Estimates for ideal, clean interfaces

Nb5B6(010) (Cmmm)/BP(110) (F-43m); estimated r2SCAN+rVV10 (remark: this method failed a lab check: work of separation); interface separation energy 3.69 J/m2
Au(100) (Fm-3m)/FeNi3(110) (Pm-3m); estimated r2SCAN+rVV10; interface separation energy 3.39 J/m2
MoP(10-11) (P-6m2)/LiO(0001) (P63/mmc); estimated r2SCAN+rVV10 (remark: this method failed a lab check: work of separation); interface separation energy 0.86 J/m2
LaOF(100) (P4/nmm)/ZnCl2(110) (Pna21); estimated r2SCAN+rVV10; interface separation energy 0.38 J/m2
Ag(100) (Fm-3m)/Nd2O2Se(0001) (P-3m1); estimated r2SCAN+rVV10 (remark: this method failed a lab check: work of separation); interface separation energy 0.84 J/m2
MoO2(001) (P42/mnm)/Ni2Si(001) (Pnma); estimated r2SCAN+rVV10; interface separation energy 2.22 J/m2
I4/mmm In(110) on R-3m RbHoO2(10-11); estimated r2SCAN+rVV10 (remark: this method failed a lab check: work of separation); interface separation energy 0.51 J/m2
Pm-3m Cu3Au(110) on I4/mcm Ni2B(211); estimated r2SCAN+rVV10; interface separation energy 3.51 J/m2